compound	symmetry	system	functional	ionization potential (IP) [eV]
Bi2Fr4O5(001) surface	C2/m	-	ML-r²SCAN+rVV10	3.32
strontium gallium sulfide (SrGa2S4)	I422	(110) face	ML-r²SCAN+rVV10	4.88
NbKTeO6(11-20) surface	P312	-	ML-r²SCAN	7.33
Mg3SeO6	R-3	(11-20) surface	ML-r²SCAN	5.76